Estimated by a model fitted to DFT

alpha-quartz SiO2 (P3221), As on Si's site next to interstitial Li | ML-predicted HSE06 hybrid DFT | E_bind for As_Si (q = +1) + Liᵢ (q = +1) → (As_Si-Liᵢ) (q = +2) (energy cost of separating the pair): -1.31 eV
sapphire (Al₂O₃), Se dopant on an O site adjacent to interstitial Na (Se_O–Naᵢ) | ML-estimated HSE06 hybrid DFT | E_bind for neutral pair from neutral constituents (energy cost of separating the pair): 0.42 eV
4H-SiC (P63mc), Se on Si's site next to interstitial N | ML-HSE06 hybrid DFT (remark: shallow levels aren't counted) | acceptor level (0/-) above Ev: 2.53 eV
tetragonal ZrO₂, interstitial Be diffusion, +2 charge state | ML-estimated r2SCAN meta-GGA | migration barrier: 1.16 eV
aluminum nitride (AlN), Te dopant on a N site adjacent to a N vacancy (Te_N–V_N) | ML-HSE06 hybrid DFT | E_bind for Te_N (q = 0) + V_N (q = -2) → (Te_N-V_N) (q = -2) (energy cost of separating the pair): 2.52 eV
hafnium oxide (HfO₂) (Pca2₁, no. 29), B dopant on a Hf site adjacent to a Zr dopant on a Hf site (B_Hf–Zr_Hf) | estimated HSE06 hybrid DFT (remark: shallow levels aren't counted) | donor level (+/0) below Ec: 5.29 eV
Si, interstitial F adjacent to interstitial Fe (Fᵢ–Feᵢ) | ML-HSE06 hybrid DFT | E_bind for Fᵢ (q = +1) + Feᵢ (q = +1) → (Fᵢ-Feᵢ) (q = +2) (energy cost of separating the pair): -0.18 eV
rutile GeO₂, interstitial W diffusion, +1 charge state | surrogate r2SCAN meta-GGA | migration barrier: 1.71 eV
beta-Ga2O3 (C2/m), P on O's site next to Si on Ga's site | surrogate HSE06 hybrid DFT (remark: shallow levels aren't counted) | transition level (4+/2+) above Ev: 1.48 eV
bixbyite Y₂O₃, Si dopant on an Y site adjacent to interstitial Cl (Si_Y–Clᵢ) | ML-HSE06 hybrid DFT | E_bind for Si_Y (q = -1) + Clᵢ (q = -1) → (Si_Y-Clᵢ) (q = -2) (energy cost of separating the pair): 0.6 eV
zinc selenide (ZnSe), interstitial Mn diffusion, neutral | ML-predicted r2SCAN meta-GGA | migration barrier: 0.52 eV
rutile SnO₂, interstitial Li adjacent to interstitial N (Liᵢ–Nᵢ) | estimated HSE06 hybrid DFT | E_bind for n-type limit, EF = Ec (energy cost of separating the pair): 1.17 eV
wurtzite BeO, interstitial S diffusion, -2 charge state | ML-HSE06 hybrid DFT | migration barrier: 2.32 eV
diamond-cubic Ge (Fd-3m), Ti on Ge's site next to interstitial Cu | ML-estimated HSE06 hybrid DFT | E_bind for Ti_Ge (q = 0) + Cuᵢ (q = +1) → (Ti_Ge-Cuᵢ) (q = +1) (energy cost of separating the pair): 0.19 eV